Rough figures, taken from calculations and perturbed at random

We ran approximate HSE on a N interstitial paired with Sn replacing Hf in monoclinic hafnium oxide (P2_1/c) and found that its transition level above valence band (0/-1) is 2.65 eV.
When B on Mg's site next to F on O's site in MgO (Fm-3m) is calculated with approximate HSE (remark: B_Mg–F_O can rearrange into a lower defect), the transition level above valence band (+2/+1) is 5.17 eV.
When an oxygen divacancy in monoclinic zirconia is calculated with approximate HSE, the transition level above valence band (-1/-2) is 4.6 eV.
We ran approximate HSE on C on Si's site next to interstitial Cl in diamond cubic Si (Fd-3m) (remark: the host may rearrange around C_Si–Cl_i(0)) and found that its transition level above valence band (0/-1) is 1.14 eV.
We ran approximate HSE on an O interstitial paired with the Si vacancy in zinc-blende SiGe (F-43m) (ordered mixed crystal) (remark: v_Si–O_i(0) can rearrange into a lower defect; v_Si–O_i(-1) can rearrange into a lower defect) and found that its transition level above valence band (0/-1) is 0.74 eV.
When N replacing O paired with Ge replacing Al in corundum (alumina) is calculated with approximate HSE, the transition level above valence band (0/-2) is 6.24 eV.
We ran approximate HSE on an O interstitial paired with Mg replacing Si in 4H-silicon carbide and found that its transition level above valence band (-1/-2) is 2.03 eV.